Estimated by a model fitted to DFT

orthorhombic SrGd<sub>2</sub>O<sub>4</sub> (001)/orthorhombic ScAlN<sub>2</sub> (110) [wurtzite (10-10)] junction by ML-estimated r2SCAN+rVV10 -> work per unit area to separate the interface into two free surfaces 1.7 J m⁻²
Fm-3m CoSi2(111) on Cmmm Ta5B6(010) by ML-estimated r2SCAN+rVV10 -> work per unit area to separate the interface into two free surfaces 4.1 J m⁻²
spinel MgSc<sub>2</sub>S<sub>4</sub> (110)/tetragonal BaMoO<sub>4</sub> (101) junction by ML-estimated r2SCAN+rVV10 -> work per unit area to separate the interface into two free surfaces 0.6 J m⁻²
hexagonal TaB<sub>2</sub> (10-11)/C15 YRh<sub>2</sub> (110) junction by ML-estimated r2SCAN+rVV10 -> work per unit area to separate the interface into two free surfaces 3.7 J m⁻²
monoclinic CoGe (100)/trigonal HfS<sub>2</sub> (0001) junction by ML-estimated r2SCAN+rVV10 (remark: this method failed a lab check: work of separation) -> work per unit area to separate the interface into two free surfaces 0.6 J m⁻²
Zr (0001)–SrMoO<sub>4</sub> (001) interface by ML-estimated r2SCAN+rVV10 (remark: this method failed a lab check: a work of adhesion's change between two substrates) -> reversible work per unit area to separate the interface into two free surfaces 2.2 J m⁻²
Pm-3m ScPt3(100) on I-4 Cu2ZnSnSe4(100) by ML-estimated r2SCAN+rVV10 (remark: this method failed a lab check: work of separation) -> work per unit area to separate the interface into two free surfaces 2.4 J m⁻²
Pm-3m TiIr3(111) on P63/mmc Nb2AlC(0001) by ML-estimated r2SCAN+rVV10 -> work per unit area to separate the interface into two free surfaces 5.9 J m⁻²